Approximate values: calculated results with some random noise added.

Q: What is the approximate PBE0 (+/0) thermodynamic transition level above the valence band edge for the P_{Si}-V_{Si} associate in zirconium silicate (ZrSiO4) (I41/amd, #141) (remark: P_Si–v_Si(+1) can rearrange into a lower defect; the host may rearrange around P_Si–v_Si(+1); P_Si–v_Si can rearrange into a lower defect)? A: about 1.82 eV.
Evaluating the (+/0) thermodynamic transition level above the valence band edge for the Nb_{Hf}-F_{i} associate in baddeleyite-type hafnium oxide (remark: Nb_Hf–F_i can rearrange into a lower defect) with approximate HSE06 hybrid DFT gives 0.78 eV.
Within approximate PBE0, the (4+/3+) thermodynamic transition level above the valence band edge for the N_{O}-Zn_{Ga} associate in monoclinic gallium oxide (remark: the host may rearrange around N_O–Zn_Ga(+4)) comes to 1.0 eV.
In the case of the Ti_{Al}-H_{i} associate in wurtzite aluminum nitride (P63mc, #186), the (0/-) thermodynamic transition level above the valence band edge from approximate PBE0 is about 4.73 eV.
For the Sn_{In}-W_{In} associate in IGZO (InGaZnO4) (P2/m, #10, ordered alloy phase) (remark: Sn_In–W_In(+4) may not be converged), approximate HSE06 hybrid DFT gives the (4+/3+) thermodynamic transition level above the valence band edge as about 1.87 eV.
With approximate PBE0, the (+/0) thermodynamic transition level above the valence band edge for the Sc_{Hf}-Ti_{Hf} associate in HZO (HfZrO4) (Pc, #7, ordered alloy phase) (remark: the host may rearrange around Sc_Hf–Ti_Hf(+1)) is about 0.89 eV.
